Machine-learning estimates, not calculations

Sr(111) on VN(110) (rock salt structure)
functional: ML-estimated r²SCAN+rVV10
remark: this method has passed no lab check, and failed one on pairs that react
reversible work per unit area to separate the interface into two free surfaces: 2.29 J/m2